Estimated by a model fitted to DFT

An interstitial carbon atom neighboring a selenium atom occupying an oxygen lattice site in monoclinic hafnia was studied in estimated HSE06 hybrid DFT (remark: shallow levels aren't counted), where its (8+/6+) transition level above the valence band equals 0.5 eV.
Al on Si's site next to Ge on Si's site in 3C-SiC (space group F-43m) was studied in ML-HSE06 hybrid DFT (remark: shallow levels aren't counted), where its (0/1-) acceptor level above the valence band equals 0.26 eV.